Mg8In3Ca2 (Cmmm, orthorhombic) / ML-r2SCAN / formation energy: -0.19 eV per atom
Mg3In2Ga (Cmmm) / ML-r2SCAN (remark: without LO-TO splitting) / maximum zone-center phonon frequency (no LO-TO splitting): 240 cm⁻¹
HfZrO4(001) (P-1) [baddeleyite (001)] deposited on Hf3Si2(100) (P4/mbm) / ML-r²SCAN+rVV10 (remark: this method failed a lab check) / interfacial work of separation: 2.55 J m-2
body-centered tetragonal indium metal, dilute-limit Al incorporation / ML-r2SCAN / solution energy relative to the elemental solute: 0.55 eV
amorphous Ge20Se36Te44 / ML-r²SCAN with HSE06's shift (remark: a learned potential made the glass; this method failed a lab check) / predicted Tauc optical gap: 0.95 eV
K3LiMn2Ga2 (I41/a) / ML-HSE06 / predicted bandgap: 0.13 eV
Eu2ZnVO2Se2 (P3m1, trigonal) / ML-HSE06 / predicted bandgap: 1.20 eV
In6Cd7O16 (I-43d), neutral O vacancy, O-rich / ML-r2SCAN / ΔEf: 2.49 eV
Nb5V5Ni5Sn2Ir3 (Pmmm) / ML-r2SCAN / modulus of rigidity: 87 GPa
Zr2BeRu (P-31m), (10-11) surface / an ML model of the study of adsorption in HSE06+D4 (starting from r²SCAN's structures) / Cl* adsorption energy ΔE_ads (hybrid DFT, HSE06+D4): -2.89 eV
Sr0.5Ba0.5TiO3/LaY0.5Al0.5O3, strained to KTaO3 (001) / an ML model of a dielectric-dependent hybrid+SOC (remark: this method failed a lab check) / valence band offset ΔEv (positive if lower in LaAl0.5Y0.5O3): 0.38 eV
CaMnSb2 (P4/nmm, tetragonal) / ML-PBEsol / ρ(300 K): 35.4 μΩ cm